Surrogate-model predictions

{"formula": "GeO2", "case": "interstitial Sr atoms in charge state +2, α-quartz", "xc": "ML-predicted r2SCAN", "diffusion barrier [eV]": 0.38}
{"formula": "In2O3", "sg": "Ia-3", "case": "interstitial W [+6], bixbyite", "xc": "ML-estimated HSE06", "migration barrier [eV]": 1.73}
{"formula": "SiGe, ordered as zinc blende (the real alloy is random)", "case": "Al interstitial carrying total charge 0", "xc": "surrogate r2SCAN", "diffusion barrier [eV]": 1.4}
{"formula": "Ga2O3", "sg": "C2/m", "case": "0 state of He(i), β-phase", "xc": "ML-estimated r2SCAN", "hopping barrier for long-range diffusion [eV]": 0.55}